Ba2NiP3Zn2 in P63/mmc | ML-r2SCAN | bulk modulus −V(∂P/∂V) 69 GPa
Be5CdTe6 in C2/m | ML-r2SCAN | bulk modulus −V(∂P/∂V) 46 GPa
BiPt3Te in P21/m | ML-r2SCAN+rVV10 | bulk modulus −V(∂P/∂V) 107 GPa
BaMg2ZrAu in I4mm | ML-r2SCAN | bulk modulus −V(∂P/∂V) 43 GPa
Ag3CuSr4 in Pmm2 | ML-r2SCAN | bulk modulus −V(∂P/∂V) 29 GPa
InLa2O6Y in P21/c | ML-r2SCAN | bulk modulus −V(∂P/∂V) 149 GPa
Mn2NaO6 in P42/mnm | ML-r2SCAN+U | bulk modulus −V(∂P/∂V) 141 GPa
Cu10GeN4 in C2/m | ML-r2SCAN | bulk modulus −V(∂P/∂V) 113 GPa